About these data: all values are estimated by a machine-learned model of the named method and are neither calculated nor measured. Some random noise has been added.

[surrogate DFT (r2SCAN)] The best-site segregation energy for the MoAl<sub>5</sub>/Ge (111) heterointerface hosting Zr at an interstitial site (remark: an idealized interface) is -2.5 eV.
The energy of segregation (dopant at the optimal interface site minus dopant in the semiconductor) obtained with surrogate DFT (r2SCAN) for Be at a site normally held by Ge at the SrSi (relaxed from COD 1538529)/Ge (100) interface (remark: an idealized interface) is -0.8 eV.
If you need the binding energy of the complex (> 0 is attractive) for neutral defects for a palladium–carbon defect pair (Pd(Sr)–C(O)) in antiferrodistortive SrTiO3, surrogate hybrid DFT (HSE06) gives about 3.42 eV.
Going by surrogate DFT (r2SCAN), the relaxed work of separation (impurity left on the energetically preferred surface) for the Sr (001)-on-ZrN (110) interface carrying 0.86 ML of Cl (remark: not checked against measurements) should be 1.4 J/m².
Q: What is the surrogate hybrid DFT (HSE06) pair binding energy (neutral pair from neutral constituents, positive means attraction) for a complex of a Ge vacancy defect and a Ru interstitial in zinc-blende SiGe (F-43m, compositionally ordered alloy)? A: 3.5 eV.
The interfacial work of separation (both surfaces relaxed, impurity retained by the one that binds it more strongly) for the interface between Cu (111) and Mo<sub>2</sub>N (001) containing B at 0.20 monolayer coverage (remark: not checked against measurements), according to surrogate DFT (r2SCAN), is 2.6 J/m².
In surrogate hybrid DFT (HSE06), the binding energy of the complex for neutral defects (energy cost of separating the pair) associated with Ga-site Sb neighboring interstitial Zn in CuAu-I ordered In$_{0.5}$Ga$_{0.5}$As (P$\bar{4}$m2, No. 115, an ordered alloy) is about 0.6 eV.
The surrogate DFT (r2SCAN) segregation energy per dopant atom for an extra Au atom between lattice sites at the plane of contact between Ta<sub>2</sub>B (relaxed from COD 1511330) and Si (100) (remark: an idealized interface) is about -2.0 eV.
The surrogate DFT (r2SCAN) data give the best-site segregation energy for a single Nb interstitial at the Si (111) face beneath a layer of Er<sub>5</sub>Si<sub>3</sub> (remark: an idealized interface) as about -2.8 eV.
Note on a N–S defect pair (N_i–S_i) in zinc-blende Si0.5Ge0.5 (ordered arrangement of the alloy atoms): pair binding energy (positive = bound) for neutral defects with surrogate hybrid DFT (HSE06) is 1.2 eV.
For the interface segregation energy (referenced to the dopant inside the semiconductor, negative if the best interface site attracts it) of interstitial H at an interface site in the Zr<sub>2</sub>Si/Si (111) stack (remark: an idealized interface), surrogate DFT (r2SCAN) yields -1.87 eV.
Result for the In (101)/LaGaO<sub>3</sub> (120) stack with a sheet density of 7.4e14 B atoms per cm² between the layers (remark: this method failed a lab check: a work of adhesion's change between two substrates), surrogate r2SCAN+rVV10 level, film-substrate work of separation (including relaxation, with the impurity remaining on the surface where it is more stable): 0.6 J/m².
Surrogate hybrid DFT (HSE06) predicts the binding energy (positive if they attract) (between neutral defects) for a palladium atom occupying a germanium lattice site next to a lanthanum atom occupying a silicon lattice site in zinc blende SiGe (chemically ordered alloy) to be about 1.6 eV.
Checked the surrogate DFT (r2SCAN) interface segregation energy (referenced to the dopant inside the semiconductor, negative if the best interface site attracts it) for interstitial W at the buried interface of PtAl<sub>2</sub>-covered Ge (100) (remark: an idealized interface) and got about -3.81 eV.
The surrogate hybrid DFT (HSE06) number for the binding energy (positive if they attract) (between neutral defects) of the W_i-Ti_Ge complex in diamond-cubic germanium (Fd-3m, #227) is 1.58 eV.
The short answer is that the surrogate hybrid DFT (HSE06) binding energy of the complex for neutral pair from neutral constituents (positive = bound) for a pair made of an As atom occupying a Si lattice site and a S atom occupying an O lattice site in zircon-type ZrSiO₄ is 0.2 eV.
If you need the interfacial dopant segregation energy for the Sn (white tin)/SiGe (100) heterointerface hosting the O_i defect (remark: an idealized interface), surrogate DFT (r2SCAN) gives about -1.0 eV.
